Estimated by a model fitted to DFT

Crystal; Theory; Remark; Ideal work of separation [J/m2]
Cr3C2(001) (Pnma)/Ti3Al(20-21) (P63/mmc) interface; ML-estimated r2SCAN+rVV10; -; 4.9
Fe2B(101) (I4/mcm)/PtSe2(0001) (P-3m1) interface; ML-estimated r2SCAN+rVV10; -; 1.5
NiAs(10-10) (P63/mmc)/ScAlN2(110) (Pmc21) [wurtzite (10-10)] interface; ML-estimated r2SCAN+rVV10; this method failed a lab check: work of separation; 1.3
Nb2GaC(0001) (P63/mmc)/InS(010) (Pnnm) interface; ML-estimated r2SCAN+rVV10; this method failed a lab check: work of separation; 3.8
BeO(11-20) (P63mc)/KBrO3(11-20) (R3m) interface; ML-estimated r2SCAN+rVV10; -; 0.6
Ca2AsI(0001) (R-3m)/BN(0001) (P63/mmc) interface; ML-estimated r2SCAN+rVV10; -; 0.2
CuAl(001) (C2/m)/Cu2CdGeSe4(001) (I-42m) interface; ML-estimated r2SCAN+rVV10; this method failed a lab check: work of separation; 1.2
P4/nmm LaCuOS(102) on F-43m AlAs(110); ML-estimated r2SCAN+rVV10; -; 1.1
XeF2(101) (I4/mmm)/SrO(100) (Fm-3m) interface; ML-estimated r2SCAN+rVV10; -; 0.5
Ti3AlC2(0001) (P63/mmc)/Er(0001) (P63/mmc) interface; ML-estimated r2SCAN+rVV10; -; 3.2
Pm-3m VRh3(110) on C2/m TiO(20-1); ML-estimated r2SCAN+rVV10; -; 3.6
I-42m Cu2ZnGeSe4(001) on Fm-3m GeTe(110); ML-estimated r2SCAN+rVV10; -; 0.5
I4/mmm Ca4Bi2O(001) on Fm-3m RbBr(110); ML-estimated r2SCAN+rVV10; -; 0.3
TiRe(100) (Pm-3m)/SrCl2(111) (Fm-3m) interface; ML-estimated r2SCAN+rVV10; this method failed a lab check: work of separation; 0.6
Sc2O2S(0001) (P63/mmc)/CdZnTe2(112) (P-4m2) [zincblende (110)] interface; ML-estimated r2SCAN+rVV10; -; 0.3
Pnma HfSi(001) on P6/mmm YCo5(10-10); ML-estimated r2SCAN+rVV10; -; 4.2
SrNbO3(100) (Pnma)/SnO2(100) (P42/mnm) interface; ML-estimated r2SCAN+rVV10; this method failed a lab check: work of separation; 3.2
GaAs(110) (F-43m)/SnF4(001) (I4/mmm) interface; ML-estimated r2SCAN+rVV10; -; 0.2
Pm-3n Nb3Pt(100) on I4/mcm Zr2Ni(101); ML-estimated r2SCAN+rVV10; -; 4.2
Ni(001)/N-terminated tungsten carbide-structured TaN(10−12); ML-estimated r2SCAN+rVV10; this method has passed no lab check, and failed one on pairs that react; 3.1
I4/m Ba2CaWO6(001) on I-42d CdGeAs2(100); ML-estimated r2SCAN+rVV10; -; 1.3